Estimated by a model fitted to DFT

ML-HSE06 gives the Nb_Hf substitutional defect as a nearest neighbour of H at an interstitial site in polar orthorhombic HfO2 a charge-conserving binding energy for Nb_Hf(0) + H_i(+1) → Nb_Hf–H_i(+1) of 0.11 eV. ML-HSE06 predicts that aluminum in place of one silicon atom paired with beryllium in place of one silicon atom in alpha-quartz SiO2 in P3221 (remark: shallow levels aren't counted) has a transition level for 0/-1 relative to the VBM of 1.9 eV.